Within ML-r2SCAN+rVV10, the monoclinic tetraarsenic trisulfide (10-1) surface (#11) is found to have a VBM depth below vacuum of 6.0 eV.

Within ML-r2SCAN meta-GGA, the (10-1) surface of Ca(PF6)F (P-1) is found to have a VBM depth below vacuum of 9.5 eV.

the triclinic BaSrBiSbO6 (010) surface (#2) was studied in ML-r2SCAN meta-GGA, where its VBM depth below vacuum equals 5.1 eV.

Within ML-r2SCAN meta-GGA, the orthorhombic Ga3AsO6 (011) surface (#62) is found to have a VBM depth below vacuum of 6.8 eV.